Estimated by a model fitted to DFT

R3m NiS (10-11)/I4/mmm Ba2ZrO4 (001)
functional: estimated r2SCAN+rVV10
remark: this method failed a lab check: work of separation
work of interfacial separation: 0.56 J m⁻²

Cmcm SrSn (001)/R-3m Ba3V2O8 (0001)
functional: estimated r2SCAN+rVV10
remark: this method failed a lab check: work of separation
work of interfacial separation: 0.48 J m⁻²

P6_3/mmc AgCoO2 (10-10)/Fm-3m MgO (100)
functional: estimated r2SCAN+rVV10
work of interfacial separation: 0.87 J m⁻²

TiAl (101)/CaMoO4 (112)
functional: estimated r2SCAN+rVV10
remark: this method failed a lab check: a work of adhesion's change between two substrates
work of separation (WoS): 1.75 J m⁻²

Pm-3m NbO (100)/Pm-3m Ti3AlN (100)
functional: estimated r2SCAN+rVV10
work of interfacial separation: 4.61 J m⁻²

Ibam Ba2ZnAs2 (010)/Fm-3m Mg2Sn (110)
functional: estimated r2SCAN+rVV10
work of interfacial separation: 0.71 J m⁻²

P6/mmm HfB2 (0001)/P6_3/mmc Mo2GaC (0001)
functional: estimated r2SCAN+rVV10
work of interfacial separation: 6.87 J m⁻²

P42/mnm MoO2(100) on I4/mcm Ta5Ge3(101)
functional: estimated r2SCAN+rVV10
work of interfacial separation: 3.14 J m⁻²